Approximate values from a learned model for real and hypothetical materials (not simulated directly)

We ran ML-HSE06 on a learned potential's paths on S migration by the interstitial mechanism in ZnS in P21 (path: the easiest) and found that its diffusion energy barrier is 0.54 eV.

We ran ML-DFT-r2SCAN on the (131) surface of BeZnSi6As4 in Aea2 (from the bulk band edges) and found that its valence band maximum below the vacuum level is 5.08 eV.

We ran ML-DFT-r2SCAN on Ba2YTaO6 in Fm-3m (at 300 K) and found that its lattice contribution to thermal conductivity in the isotopically pure limit is 3.9 W/(m·K).

We ran an ML model of a dielectric-dependent hybrid+SOC on the NaTaO3/PbTi0.5Sn0.5O3 heterojunction grown on SrTiO3(001) (remark: this method failed a lab check) and found that its valence band offset (first layer relative to the second layer) is -1.20 eV.

We ran ML-DFT-r2SCAN on the tetragonal ZrTiCo (1 1 1) surface in P4/nmm, tetragonal and found that its surface energy σ is 2.04 J m-2.

We ran ML-r2SCAN+rVV10 on amorphous Si64O27Zn9 oxynitride with 46% N (remark: a learned potential made the glass) and found that its volumetric mass density is 2.99 g/cc.

When Sc2MoSi2 in P4/mbm is calculated with ML-r2SCAN, quasi-harmonic to first order, the mean linear thermal expansion coefficient at 300 K from r2SCAN is 8.2 ×10⁻⁶ K⁻¹.

We ran ML-r2SCAN+rVV10 with HSE06 band edges on Ru(0001)/1L-PtS2 (remark: this method failed a lab check) and found that its Φ_Bn is 1.26 eV.

We ran ML-r2SCAN+rVV10 on the (11-20) surface of HgMg4S5 in R3m and found that its valence band maximum below the vacuum level is 6.03 eV.

When hexagonal BaPtS3 in P63/mmc, hexagonal is calculated with ML-r2SCAN+rVV10, the isotopically pure average lattice thermal conductivity at 300 K (r2SCAN, BTE) is 6.0 W/(m·K).

When monoclinic La3Zn4IrPd5 in C2/m, monoclinic is calculated with ML-DFT-r2SCAN, the plasma energy ħω_p is 3.24 eV.

We ran ML-DFT-r2SCAN on triclinic Ba3CaLa4Sb4O20 in P1, triclinic and found that its optical permittivity ε_opt is 3.99.

When amorphous 37Al2O3–31.5TiO2–16.4SiO2–15.1HfO2 (mol%) is calculated with ML-r2SCAN+rVV10 (remark: a learned potential made the glass), the formation energy is -3.26 eV/atom.

When neutral V_Se in rhombohedral As2Se2S in R-3m, rhombohedral (Se-rich conditions) is calculated with ML-r2SCAN+rVV10, the formation enthalpy is 1.30 eV.

We ran ML-DFT-r2SCAN on amorphous La50Ta28W22 oxide (remark: a learned potential made the glass) and found that its ε(0) is 18.7.

When AlSb(001) contacted by ErH2 is calculated with ML-DFT-r2SCAN, the interface energy is 0.35 J m-2.